Estimates from a network trained on simulations for known or invented materials (not simulated directly).

Calculations on the (010) facet of MgNiSe₂ (magnesium nickel selenide) [Pmn2₁] with ML-r2SCAN yield a γ_surf of 0.50 J/m2. Calculations on YReN (yttrium rhenium nitride) [P6₃mc] with ML-r2SCAN yield a shear modulus of 113 GPa. With ML-HSE06, we obtain for the (010) facet of Ba₂AcAlS₅ (barium actinium aluminum sulfide) [P-1] (from the bulk band edges) an ionisation energy of 5.31 eV. Calculations on Cu₂NiO₃ (copper nickel oxide) [C2/c] with ML-r2SCAN yield a B0 of 163 GPa. With ML-r2SCAN, we obtain for Cu2B2Te3Se [C2] a directionally averaged lattice thermal conductivity κl at 300 K for a monoisotopic composition (Peierls–Boltzmann equation, r2SCAN) of 8.9 W/m·K. With an ML model of a dielectric-dependent hybrid with spin–orbit coupling, we obtain for the interface of Ba₀.₅Pb₀.₅TiO₃ with BaSnO₃, pseudomorphic on SrTiO₃(001) (remark: this method failed a lab check) a barrier height for electrons going from Ba₀.₅Pb₀.₅TiO₃ to BaSnO₃ of -0.31 eV. With ML-r²SCAN+rVV10 with HSE06 band edges, we obtain for a film of Ti(0001) on ilmenite-type ZnTiO₃(0001) an n-type Schottky barrier height of 0.71 eV. Calculations on ordered Ca₀.₅Sr₀.₅O [P4/mmm] with ML-r²SCANh yield a static dielectric constant of 22.1. Calculations on Nb₄C₃N [P6₃/mmc] with ML-r2SCAN yield a shear modulus of 196 GPa. With ML-r2SCAN, we obtain for Al2Zr7N10 [P-1] a B0 of 229 GPa. Calculations on the interface of Ba₀.₅Sr₀.₅ZrO₃ with PbTiO₃, pseudomorphic on SrTiO₃(001) with an ML model of a dielectric-dependent hybrid with spin–orbit coupling (remark: this method failed a lab check) yield a barrier height for holes going from Ba₀.₅Sr₀.₅ZrO₃ to PbTiO₃ of -1.48 eV. Calculations on the NiAs/GaN(10-10) contact with ML-r2SCAN yield an interfacial energy γ of 1.63 J/m2.